ML-r²SCAN with HSE06 band edges gives a Sc contact on AlN (0001) (remark: this method failed a lab check) a φ<sub>Bp</sub> of 2.8 eV. ML-r2SCAN predicts that Hf<sub>3</sub>Pt<sub>3</sub>Zn<sub>2</sub> (P6<sub>3</sub>/mcm) has a shear-wave speed c<sub>s</sub> of 1.9 km/s. ML-r²SCAN+rVV10 gives MoC (10−11) covered by CoAl (110) (remark: this method failed a lab check) a work of adhesion (lesser of the work of separation and twice the metal surface energy) of 3.6 J/m². ML-r2SCAN gives Rb<sub>2</sub>PaTe<sub>3</sub>Co<sub>12</sub> (R-3m) a CIELAB lightness L* of 75.